Estimated by a model fitted to DFT

surrogate HSE06 run on polar orthorhombic HfO2, Y at a Hf site beside substitutional Si on the O sublattice (remark: shallow levels aren't counted) finished: (+5/+3) level measured from the valence band maximum = 2.52 eV